Estimates, from a fitted model

# ML-estimated high-frequency permittivity; ML-estimated mean atomic volume [Å³]
Cs0.3K0.7F: 1.98, 21.3
Sr6La3Fe5O17: 4.81, 13.82
Al2FeSe4: 6.0, 23.2
Li0.7Ni0.96Co0.04O2: 6.9, 9.34
K3Ge6IrN6: 5.6, 16.88
Sr0.7Ge0.3Se: 6.6, 28.4
CsAl2.88Ga0.12Se8O21: 3.31, 14.65
TmTaO4: 4.31, 12.04